Estimates, from a fitted model

Columns: ML-estimated bulk modulus B [GPa]; ML-estimated volume per atom [Å³/atom]
ZrMnGe (zirconium manganese germanide), 130, 16.56
GdZnO₃ (gadolinium zinc oxide), 150, 12.14
SrCdO₂ (strontium cadmium oxide) [#62], 110, 14.81
Y3Al2V2Co4Re7, 190, 15.82
VPtAsRh2, 210, 14.35
intermetallic Fe₃W, 230, 12.20
intermetallic Ag₁₁Bi₃, 76, 19.56
PtMn2O4, 160, 11.56
BaMnS₃ (barium manganese sulfide) [#194], 49, 22.9
Sr(OsO₃)₄, 170, 12.51
Nb₂Pd₃Se₈ (niobium palladium selenide), 28, 22.5
CuNiAs, 130, 13.04
C₀.₉₅Si₀.₀₅, 360, 6.54
MnTaSe3, 52, 21.1
CsPrTe₂ (cesium praseodymium telluride), 27, 41.2
NaCuH₃ (sodium copper hydride), 27, 10.36
V₀.₃₂Y₀.₆₈H₁.₈₈ (vanadium yttrium hydride), 90, 10.06
CrO₇ (chromium oxide), 12, 14.47
Y₄Ti₂Si₃C₂, 110, 18.33
VMo3N11, 49, 14.25
intermetallic EuRuSn₃, 70, 23.6
NaEuFe₄As₄ (sodium europium iron arsenide), 56, 17.85
YCeI₄ (yttrium cerium iodide), 21, 37.1
intermetallic Fe₀.₇₉Co₀.₂₁ [#229], 160, 11.82
In₆S (indium sulfide), 38, 27.3
Rb(FeSb3)4, 80, 23.3
AlN₂ (aluminum nitride), 270, 7.98
Ti₂GaO (titanium gallium oxide), 170, 13.04
KC₃ (potassium carbide), 27, 18.74
Gd₂Te₂O₇, 90, 14.76
Cd(CAl)₂, 140, 12.42
NdMnAsO₀.₉₄F₀.₀₆, 75, 18.40